These calculated values have been blurred a little, so none is exact

With approximate r2SCAN, we obtain for interstitially diffusing P carrying total charge -1 in ZnSe (zinc-blende) a kinetic barrier to long-range diffusion (in all three dimensions) of 0.97 eV. Calculations on the nearest-neighbour configuration of one As atom in place of a host Ge atom and the Al_Ge substitutional defect in rutile GeO2 with approximate HSE06 yield a binding energy (positive if they attract) (Fermi level at the valence band's top) of 0.21 eV. Calculations on Be on Al's site next to Ti on Al's site in wurtzite AlN with approximate HSE06 yield a neutral binding energy of 3.12 eV. With approximate r2SCAN, we obtain for migration of interstitial Mn in ZnTe (F-43m) (zinc-blende, charge +2, unpaired electrons: 5) a diffusion barrier (in all three dimensions) of 0.1 eV.